Predictions of a model fitted to DFT for known or invented materials

Task: estimate the ML-DFT (r2SCAN) result for the (100) surface of rubidium uranium tantalum oxide RbUTaO6 in P21/c.
Answer: E_vac − E_VBM 4.82 eV